Within ML-r²SCAN, hexagonal Ti7Fe3Zn8 in P6/mmm, No. 191 is found to have a spectral reflectance R(λ) at 650 nm of 58.3 %.

cubic Pd2AuGa in Fm-3m, No. 225 was studied in ML-r²SCAN, where its spectral reflectance R(λ) at 650 nm equals 61.6 %.

Within ML-r²SCAN, monoclinic V6Sn2N in C2/m, No. 12 is found to have a spectral reflectance R(λ) at 650 nm of 54.2 %.

Within ML-r2SCAN+rVV10, hexagonal Mg7Mn in P-6m2, No. 187 is found to have a spectral reflectance R(λ) at 650 nm of 81.2 %.

Within ML-r²SCAN, Ba3In2Sn4 in C2/m is found to have a spectral reflectance R(λ) at 650 nm of 49.2 %.

tetragonal Ba2InGa4Ge3 in P-4m2, No. 115 was studied in ML-r²SCAN, where its spectral reflectance R(λ) at 650 nm equals 58.6 %.

monoclinic Sc6As2N3Se in C2/m, No. 12 was studied in ML-r²SCAN, where its spectral reflectance R(λ) at 650 nm equals 32.7 %.

tetragonal MoCrNi2 in I4/mmm, No. 139 was studied in ML-r²SCAN, where its spectral reflectance R(λ) at 650 nm equals 61.1 %.

tetragonal IrCuNb4 in I41/amd, No. 141 was studied in ML-r²SCAN, where its spectral reflectance R(λ) at 650 nm equals 64.0 %.

orthorhombic La2Pt6AlSi in Pmmn, No. 59 was studied in ML-r²SCAN, where its spectral reflectance R(λ) at 650 nm equals 55.9 %.

Within ML-r²SCAN, Y2NiMg3 in Pmm2 is found to have a spectral reflectance R(λ) at 650 nm of 62.5 %.

orthorhombic Hf3NiPd2PtAl2 in Amm2, No. 38 was studied in ML-r²SCAN, where its spectral reflectance R(λ) at 650 nm equals 52.9 %.

Within ML-r²SCAN, tetragonal Ba2Mg7Zn7Ga2Ir2 in P-4m2, No. 115 is found to have a spectral reflectance R(λ) at 650 nm of 66.8 %.

Within ML-r²SCAN, cubic SrMgCu4 in F-43m, No. 216 is found to have a spectral reflectance R(λ) at 650 nm of 71.2 %.

monoclinic Sr2CuIn in P21/m, No. 11 was studied in ML-r²SCAN, where its spectral reflectance R(λ) at 650 nm equals 60.4 %.

hexagonal RhIrPd in P63/mmc, No. 194 was studied in ML-r²SCAN, where its spectral reflectance R(λ) at 650 nm equals 79.1 %.